Approximate values from a learned model:

Formula	Symmetry	Case	Theory	Remark	Result
As(0001)/1L-PtTe2 contact	-	-	ML-r²SCAN+rVV10	-	ideal work of separation (unrelaxed) 0.3 J/m^2
Ba8P4OF2	I4/mmm	-	ML-r²SCAN+rVV10 and HSE06	-	static relative permittivity 38
(01-11)-oriented CrSnTeO6 surface	P321	-	ML-r2SCAN	-	E_vac − E_VBM 5.8 eV
TeBr	C2/m	-	ML-r2SCAN	-	ΔEf -0.3 eV/atom
Pm-3m TlCl(110) on Fm-3m MgS(100)	-	-	ML-r²SCAN+rVV10 with HSE06 band edges	-	Ev(TlCl) - Ev(MgS) -0.5 eV
Ag2HgGeS4	I-42m	V(Ag) migration, ion charge: 1, path: the easiest	ML-r²SCAN on a learned potential's paths	-	activation barrier for hopping 0.5 eV
K2IrCl5·H2O	Pnma	O vacancy	ML-r²SCAN with HSE06 band edges	further charges may be stable	(+/0) donor level above the valence band 0.5 eV
cubic Ca2Ta2O7(100) with a cubic Si(110) overlayer	-	-	ML-r²SCAN+rVV10 with HSE06 band edges	-	Ev(Si) - Ev(Ca2Ta2O7) 1.7 eV